Neural-network predictions for real and hypothetical materials (not first-principles results).

With ML-r2SCAN, quasi-harmonic to first order, we obtain for Pd2GeO6 (space group P4_2/mnm) an average linear CTE at 300 K (r2SCAN) of 4.9 ppm/°C.
Calculations on HgAl2S4 (space group Fd-3m) with ML-r2SCAN+rVV10 yield a shear elastic modulus of 33.5 GPa.
Calculations on the ordered Sr2Si0.25Ge0.75S4 (210) surface (space group I-4) with ML-r2SCAN+rVV10 yield an ionization energy of 5.10 eV.
With ML-r2SCAN with hybrid band edges, we obtain for amorphous Nd0.9Ca0.1O1.24N0.14 on GaN (remark: a learned potential made the glass; this method failed a lab check; 4f levels left out) a conduction band step from the semiconductor to the insulator of 1.01 eV.
With ML-r2SCAN+rVV10, we obtain for BiGaO2 (space group Ibam) a formation energy from the elements of -1.46 eV per atom.
Calculations on the (001) surface of PbTm2Se4 (space group Pnma) with ML-r2SCAN meta-GGA yield a surface energy γ of 0.48 J m⁻².
With ML-r2SCAN+rVV10, we obtain for amorphous Ge12In13Se75 (remark: a learned potential made the glass) a Young's modulus E of 18.5 GPa.
Calculations on Se in dilute solid solution in V (space group I-43m) with ML-r2SCAN meta-GGA yield a solution energy referenced to the solute's elemental chemical potential of -1.28 eV.
Calculations on uranium substituting for barium in ordered Ba0.2Sr0.4Ca0.4O (space group P-1) (under the most favorable growth conditions for the defect) with ML-r2SCAN with HSE06 band edges (remark: further charges may be stable) yield a ΔHf (EF = E_VBM + Eg/2) of -1.22 eV.
Calculations on Si in dilute solid solution in bcc Cr with ML-r2SCAN meta-GGA yield a solution energy referenced to the solute's elemental chemical potential of -0.51 eV.
Calculations on K2WAs2S6 (space group P-3) (for T = 300 K) with ML-r2SCAN+rVV10 yield a κ_lat without phonon-isotope scattering of 0.97 W m-1 K-1.
Calculations on BaCaSr2Rh (space group P4/mmm) with ML-r2SCAN meta-GGA yield a predicted bandgap of 0.00 eV.
With ML-r2SCAN+rVV10, we obtain for Na(110) on ZnTiO3(10−14) (ilmenite structure) (remark: this method failed a lab check) a work of separation of 0.98 J m⁻².
Calculations on amorphous Nd0.6Ta0.4O1.16N0.5 on 4H-SiC with ML-r2SCAN with hybrid band edges (remark: a learned potential made the glass; this method failed a lab check; 4f levels left out) yield a conduction band step from the semiconductor to the insulator of -0.10 eV.
With ML-HSE06 + SOC, we obtain for a Hg0.125Cd0.6875Mg0.1875Te/Hg0.5625Mg0.4375Te heterostructure, (001) orientation, at the in-plane lattice constant of Cd0.1875Mg0.8125Te (remark: this method failed a lab check) a valence band step from the second layer to the first layer of -0.06 eV.
With ML-r2SCAN meta-GGA, we obtain for Ca6Y3In3Ga2N12 (space group P2_1) an ε_elec from r2SCAN of 6.21.
Calculations on the Ir host with Pt solute at T = 400 K with ML-r2SCAN meta-GGA yield a free energy of solute segregation to grain boundaries of -0.34 eV.
Calculations on a PbZr0.25Ti0.75O3/La0.5Bi0.5ScO3 heterostructure, (001) orientation, at the in-plane lattice constant of Sr0.5Pb0.5TiO3 with an ML model of a dielectric-dependent hybrid + SOC (remark: this method failed a lab check) yield a valence band step from the second layer to the first layer of 0.11 eV.
With ML-r2SCAN meta-GGA, we obtain for the Ni2Ti3O8 (111) surface (space group C2/m) (from the bulk band edges) an ionization energy of 6.91 eV.
Calculations on K3LiP2O7 (space group P-1) with ML-r2SCANh yield an ε_inf of 2.27.
Calculations on R-3m SnSb2Te4(0001) on Fm-3m Mg2Sn(110) with ML-r2SCAN+rVV10 with HSE06 band edges yield a valence band step from the substrate to the film of -0.47 eV.
Calculations on R-3m Ba3V2O8(0001) on I-42d CaGeN2(100) with ML-r2SCAN+rVV10 (remark: this method failed a lab check) yield a work of separation of 0.97 J m⁻².
With ML-r2SCAN+rVV10 with HSE06 band edges, we obtain for monolayer Bi2Te3 on NiTe2 (remark: this method failed a lab check) a barrier height ΦBn of -0.44 eV.
With ML-r2SCAN+U, we obtain for CuSbTeO6 (space group P-31c) an ωp of 0.57 eV.